Li5N (No. 15) by ML-r2SCAN meta-GGA → plasma frequency 3.48 eV
YRuGa3(1 0 0) surface (No. 86) by ML-r2SCAN+rVV10 → surface energy 1.55 J/m2
P-3m1 MgCl2(0001) on P4mm BaTiO3(100) by ML-r2SCAN+rVV10 with HSE06 band edges → valence offset (film less substrate) -1.98 eV
CrCo4Ga5 (Im-3m) by ML-r2SCAN meta-GGA → estimated band gap 0.00 eV
Mg2Be2S3Se (No. 174) by ML-r2SCAN+rVV10 → mean lattice thermal conductivity with one isotope of each element at 300 K by the Boltzmann equation in r2SCAN 18.2 W/(m K)
Ba3Ga2Ge3 (No. 189) by ML-r2SCAN meta-GGA → shear modulus 22.2 GPa
Pd3Tl2Se2 (R-3m) by ML-r2SCAN meta-GGA → bulk modulus 56 GPa
Ca2Ga3Ge(2 0 -1) surface (No. 8) by ML-RPBE → adsorption energy of CO by RPBE -0.52 eV